Estimates, from a fitted model

ML-estimated band-gap energy [eV]:
Br₆RhSb₃Se₃ | 1.6
Y₀.₈Ag₀.₂CrO₃ | 2.6
Fe₀.₀₃Pt₀.₉₇S₂ | 0.9
Hf0.6Ti0.4S2 | 1.1
Ag₂.₀₅Mn₀.₉₈Sn₀.₄₉₅Si₀.₄₉₅Se₄ | 1.6
CeBrO | 3.1
Na3Ta2AsSe11 | 1.6
RbLu₂Sb₃PbO₉ | 2.9
Sb₀.₅₂Bi₀.₄₈SeI | 1.4
InAg₁.₇₅Sb₅.₅₂Bi₀.₂₃Se₁₁ | 0.9
HgBiSCl2 | 2.3
Be₀.₄CaP₂Te₁.₆ | 1.2
Na1.6Rb0.4CdGe2Se6 | 2.2
CsZn4(BO3)3 | 3.2
Cs₃In₂I₉ | 2.3
Ba₀.₇₉Fe₀.₂₁Ga₂O₄ | 3.2
BaAsTe3 (P212121) | 0.8
barium cuprate | 1.4
In₀.₃Ga₀.₇Sb | 0.49
Tl₀.₈₅Rb₀.₁₅PbI₃ | 2.2
Ba₃GdInSe₆ | 2.3
NaFe₀.₀₅Sc₀.₉₅S₂O₆ | 3.6
MgZr₀.₇Hf₀.₃N₂ | 2.4
Sr2MnGe2Te7 | 0.8
HgBrN (R3̄m) | 2.7
Bi₂Te₁.₂₁S₁.₇₉ | 0.27
Sr₃Gd₂(PS₄)₄ (Pbcn) | 3.3
Nd1.8Ce0.2O3 | 4.3
SrMgTe₂ | 2.9
Sr₂MnGe₂S₆O₀.₉₄Cl₀.₀₆ | 3.2
Li₃P₀.₇Sb₀.₃S₄ | 3.0
Al₃Tl₂In₆Se₁₃ | 2.1